## triclinic UTlPSO8 [P-1]
ML-r2SCAN+U shifted to the HSE06 gap results
theoretical maximum power conversion efficiency of a 0.5 μm thick solar cell from direct absorption: 0.1 %

## tetragonal Y4ZrSi2Ag2Br10 [P4/m]
ML-r2SCAN+rVV10 shifted to the HSE06 gap results
theoretical maximum power conversion efficiency of a 0.5 μm thick solar cell from direct absorption: 19.8 %